These calculated values have been blurred a little, so none is exact

α-GaN, boron atom occupying a gallium site paired with a Ga_i interstitial by approximate HSE06 (remark: B_Ga–Ga_i(+3) has rearranged away from the named sites) => Fermi-level-dependent binding energy at mid-gap 3.42 eV
monoclinic ZrO2 (P21/c), Al substituting for Zr next to Sc in place of one Zr atom by approximate HSE06 (remark: the host may rearrange around Al_Zr–Sc_Zr(0)) => binding energy, neutral complex from neutral partners 1.3 eV
polar orthorhombic HfO2, 1NN complex of Si on the Hf sublattice with the N-on-O substitution by approximate HSE06 (remark: N_O–Si_Hf(+5) has rearranged away from the named sites; N_O–Si_Hf(+5) may not be converged; the host may rearrange around N_O(+5); N_O(+5) may not be converged) => binding energy (positive if they attract) (N_O(+5) + Si_Hf(0) → N_O–Si_Hf(+5)) 3.34 eV
α-Al2O3, vacancy on the O sublattice paired with a vacant O site at nearest-neighbour distance by approximate HSE06 => fixed-charge binding energy (q = -1) 1.23 eV
4H-SiC (P63mc), phosphorus substituting for silicon next to scandium in place of one silicon atom by approximate HSE06 => binding energy (positive if they attract) (between neutral defects) 3.56 eV
2H-WS2 (P63/mmc), N on the S site paired with a Re_W substitution by approximate HSE06 (remark: the donor level of Re_W is probably too deep) => binding energy with pair and constituents neutral 0.76 eV